{"compound": "triclinic KFe2SiS2O11", "space_group": "P-1", "system": "at T = 300 K", "method": "ML-r2SCAN+U", "lattice thermal conductivity κl in the absence of isotopic disorder [W/(m K)]": 1.79}
{"compound": "Mg4VN4", "space_group": "P-1", "method": "ML-r²SCAN", "average electron effective mass [m_e]": 2.19}
{"compound": "orthorhombic Nb3PN", "space_group": "Cmcm", "method": "ML-r²SCAN", "heat of formation [eV/atom]": -1.07}
{"compound": "AuBi electrode on a-HfO2", "method": "ML-r²SCAN", "remark": "a learned potential made the glass", "work per unit area to separate the interface without relaxation [J m⁻²]": 0.28}
{"compound": "cubic Hg3Se2Br2", "space_group": "I213", "method": "ML-r2SCAN and r2SCAN+rVV10", "total (electronic + ionic) dielectric constant": 16.0}
{"compound": "Ti3C2Cl2–monolayer SnS2 interface", "method": "ML-r2SCAN+rVV10", "energy per unit area to separate the interface into unrelaxed slabs [J m⁻²]": 0.23}
{"compound": "tetragonal Ca3Pd2Ag", "space_group": "P4/mmm", "system": "(111) surface plane", "method": "ML-RPBE", "energy of adsorption of OH (GGA-RPBE) [eV]": -1.59}
{"compound": "tetragonal Cs2SeCl4", "space_group": "I4/mmm", "method": "ML-r2SCAN+rVV10", "average electron effective mass [m_e]": 1.01}